Estimated by a model fitted to DFT

| Formula | Method | Remark | Work of separation [J/m²] |
|---|---|---|---|
| cubic Pd₃Sn(111) grown on rhombohedral LiPb(112̄0) | ML-estimated r2SCAN+rVV10 | - | 1.81 |
| hexagonal YSi₂(101̄1) grown on cubic BaO(100) | ML-estimated r2SCAN+rVV10 | this method failed a lab check: work of separation | 0.9 |